These calculated values have been blurred a little, so none is exact

m-hafnium dioxide, aluminum-sulfur pair (Al_Hf–S_O) by approximate HSE06 (remark: Al_Hf–S_O(+7) has rearranged away from the named sites; the host may rearrange around Al_Hf–S_O(+7); Al_Hf–S_O(+7) may not be converged; the host may rearrange around Al_Hf–S_O(+5); Al_Hf–S_O(+5) may not be converged; a level of Al_Hf–S_O may be missing) → transition level above valence band (+7/+5) 0.61 eV